- Rb₂CoCrSe₄ in Fddd, orthorhombic: ML-r²SCAN+rVV10 hole mass 2.2 m_e
- ordered Rb₀.₅Li₀.₅Tl₃Sb₂O₅ in Cm, monoclinic: ML-r2SCAN hole mass 1.5 m_e